Estimated by a model fitted to DFT

| Compound | Symmetry | Case | Method | Result |
|---|---|---|---|---|
| theta-alumina | - | C-Ga pair (C_Al–Ga_Al) | ML-predicted DFT-HSE06 | association energy (Fermi energy at the valence band edge, positive = bound) 0.02 eV |
| HfO2 | Pca21 | interstitial Be next to interstitial Li | ML-estimated DFT-HSE06 | association energy (Fermi energy at the conduction band edge, positive = bound) 0.47 eV |